Neural-network predictions for materials that may not exist (not calculations):

With ML-r²SCAN, we obtain for NiAs in contact with BP(110) an areal energy density of the interface of 1.6 J/m^2. Calculations on Ba0.5Sr0.5Sn0.25Ti0.75O3/Na0.5Ag0.5TaO3 on NaTa0.75Nb0.25O3(001) with an ML model of a dielectric-dependent hybrid+SOC (remark: this method failed a lab check) yield a valence band offset (Ba0.5Sr0.5Sn0.25Ti0.75O3 relative to Na0.5Ag0.5TaO3) of -0.5 eV. Calculations on amorphous 87HfO2-13SrO (mol%) with ML-r2SCAN+rVV10 (remark: a learned potential made the glass) yield a per-atom formation energy of -3.7 eV per atom. Calculations on Pt2NiRb2O6 (space group C2/m) with ML-r2SCAN+U yield a formation energy per atom of -1.2 eV per atom. With ML-r2SCAN+rVV10, we obtain for amorphous 46.2Ta2O5-48.5TeO2-5.3Nb2O5 (mol%) (remark: a learned potential made the glass) an E of 74 GPa. Calculations on NbRhO4 (space group P2_1) with ML-r²SCAN yield a predicted energy band gap of 1.0 eV. Calculations on Y4Lu2Mo2WO18 (space group C2/c) with ML-r²SCAN (remark: without LO-TO splitting) yield a highest phonon wavenumber at q = 0 (without LO–TO splitting) of 900 cm⁻¹. Calculations on monolayer PdS2 on CuZn(110) with ML-r2SCAN+rVV10 with HSE06 band edges (remark: this method failed a lab check) yield an n-type Schottky barrier of 0.6 eV. With ML-r²SCAN, we obtain for amorphous As62In31Ti7 oxide (remark: a learned potential made the glass) a predicted band gap E_g including band-tail states of 3.0 eV. With ML-r²SCAN, we obtain for the (331) surface of Cs2HfO3 (space group Cmcm) an E_vac − E_VBM of 3.4 eV. Calculations on Hg2SeS (space group P-4m2) with ML-HSE06 yield a predicted energy band gap of 0.1 eV. With ML-HSE06+SOC, we obtain for the interface of GaPSb (Sb content 81.25%) with InAlP (In content 25%), strained to In0.3125Ga0.6875As (001) (remark: this method failed a lab check) a valence band offset (GaP0.1875Sb0.8125 relative to In0.25Al0.75P) of 1.4 eV. With ML-r²SCAN, we obtain for TiCdO3 (space group R-3) (remark: without LO-TO splitting) a highest phonon wavenumber at q = 0 (without LO–TO splitting) of 696 cm⁻¹. Calculations on double-layer InGeTe3 with ML-r2SCAN+rVV10 (remark: this method failed a lab check) yield a separation energy per unit area of 0.26 J/m^2. Calculations on a (10-14)-oriented surface of Bi4ZnPo7 (space group P-3m1) with ML-r2SCAN+rVV10 yield a surface formation energy of 0.4 J/m^2. Calculations on amorphous 97SiO2·3TiO2 with ML-r2SCAN+rVV10 (remark: a learned potential made the glass) yield an E of 66 GPa.